| formula | space group | method | remark | result |
|---|---|---|---|---|
| amorphous Hf75Mg19Sc6 oxide | - | ML-r2SCAN+rVV10 | a learned potential made the glass | formation energy per atom (E_form) -3.63 eV/atom |
| Sc5Pt4Hg | P4/mmm | ML-r2SCAN | - | G-modulus 42.7 GPa |